# Approximate values from a learned model

## orthorhombic AmScO3 in Pnma, no. 62
ML-HSE06, on the structure from r2SCAN results
high-frequency dielectric constant ε_∞: 4.62

## YCoHfN3 in I-42d
ML-HSE06 results
high-frequency dielectric constant ε_∞: 8.8

## orthorhombic FrNaNiTe2 in Cmc2_1, no. 36
ML-r2SCAN results
electronic contribution to the dielectric constant from r2SCAN: 7.18

## tetragonal NaNF6 in P4_2/mcm, no. 132
ML-HSE06 results
high-frequency dielectric constant ε_∞: 1.94

## Ho2MgZrO6 in P21/c
ML-r2SCAN results
electronic contribution to the dielectric constant from r2SCAN: 4.11

## triclinic Ag2PdGeF8 in P-1, no. 2
ML-HSE06 results
high-frequency dielectric constant ε_∞: 2.57

## Ca2DyTaO6 in P21/c
ML-HSE06 results
high-frequency dielectric constant ε_∞: 3.86

## monoclinic Bi2(SO4)(ReO3)2 in C2/c, no. 15
ML-HSE06 results
high-frequency dielectric constant ε_∞: 4.69

## rhombohedral Ni2PdPtO6 in R3, no. 146
ML-HSE06 results
high-frequency dielectric constant ε_∞: 9.0

## orthorhombic CoFeMoO4 in Imma, no. 74
ML-r2SCAN+U and HSE06 results
high-frequency dielectric constant ε_∞: 5.55

## monoclinic AgCuVO4 in C2, no. 5
ML-HSE06 results
high-frequency dielectric constant ε_∞: 4.54

## SrAg2SnSe2S2 in C2
ML-HSE06 results
high-frequency dielectric constant ε_∞: 6.36

## Rb2SrV4O12 in P4/nbm
ML-HSE06 results
high-frequency dielectric constant ε_∞: 2.96

## trigonal BiAlIrO6 in P-31c, no. 163
ML-r2SCAN results
high-frequency dielectric constant ε_∞: 12.8

## hexagonal Sr3YbRu2O9 in P6_3/mmc, no. 194
ML-PBEsol+U results
high-frequency dielectric constant ε_∞: 7.84

## Sr5Al2Mo2O14 in P-31m
ML-r2SCANh results
high-frequency dielectric constant ε_∞: 4.36